* ML MoSe2/TaSe2 interface: ML-r2SCAN+rVV10 unrelaxed W_sep 0.32 J/m²
* ML α-In2Se3 (octahedral In down)/Ag (110) interface: ML-r2SCAN+rVV10 unrelaxed W_sep 0.91 J/m²
* monolayer GaS on Ta(111): ML-r2SCAN+rVV10 unrelaxed W_sep 5.84 J/m²
* ML Bi2Se3/Tl (0001) interface: ML-r2SCAN+rVV10 unrelaxed W_sep 0.52 J/m²
* ML TiS3/1T-TaS2 interface: ML-r2SCAN+rVV10 unrelaxed W_sep 0.30 J/m²
* ML Bi2Se3/TaS2 interface: ML-r2SCAN+rVV10 unrelaxed W_sep 0.27 J/m²
* ML ZrNCl/ZrSiSe interface: ML-r2SCAN+rVV10 unrelaxed W_sep 0.23 J/m²
* ML WSi2N4/NiSi2 (111) interface: ML-r2SCAN+rVV10 unrelaxed W_sep 0.32 J/m²